These calculated values have been blurred a little, so none is exact.

Within approximate PBE0, the transition level ε(+/5+) measured from the VBM for the C–La complex (C_O–La_Hf) in ordered Hf0.5Zr0.5O2 (No. 7, ordered alloy) (remark: the host may rearrange around C_O–La_Hf(+5); C_O–La_Hf(+5) may not be converged) comes to 3.5 eV.
Applied to an In2Se3-tet/MoSeTe heterobilayer (remark: this method failed a lab check: barrier for holes), approximate r²SCAN+rVV10 with HSE06 band edges gives the band offset VBM(MoSeTe) − VBM(In2Se3-tet) as about 0.5 eV.
For a system consisting of cubic GaP(110) contacted by CrB-type NiB(111) (remark: this method failed a lab check: a barrier's change between two metals on one substrate), the approximate r²SCAN+rVV10 with HSE06 band edges n-type barrier height is 1.33 eV.
Method: approximate r²SCAN; property: minimum computed energy of the pair at 5.68 Å relative to the pair at its shortest separation (total charge +1); structure: the C–Sb complex (C_Ge–Sb_Ge) in Ge; value: about -0.1 eV.
The approximate HSE06 result for the segregation energy from bulk GaAs of the In0.5Ga0.5P/GaAs(001) heterojunction with an interfacial F interstitial (1.56×10¹⁴ cm⁻²) is about -0.15 eV.
We report the approximate r²SCAN ΔE (substituting for Si in Si atomic layer 3, relative to the main interface site) for S_Ge or S_Si at the Si0.5Ge0.5/Si(111) interface (1.95×10¹⁴ cm⁻²) (remark: the alloy is an ordered stand-in) as 0.1 eV.
For the transition level ε(−/0) measured from the VBM for the Al–Ba complex (Al_Hf–Ba_Hf) in monoclinic HfO2 (remark: the host may rearrange around Al_Hf–Ba_Hf(0); the host may rearrange around Al_Hf–Ba_Hf(-1)), the approximate r²SCAN value is about 0.31 eV.
Estimated band offset CBM(In0.5Al0.5As) − CBM(In0.5Ga0.5As) for the interface of In0.5Al0.5As on In0.5Ga0.5As(001) (approximate r²SCAN): about 0.71 eV.
Here the band offset VBM(In2Se3-tet) − VBM(AlOCl) for an AlOCl/In2Se3-tet heterobilayer (remark: this method failed a lab check: barrier for holes) is given by approximate r²SCAN+rVV10 with HSE06 band edges as about 3.99 eV.
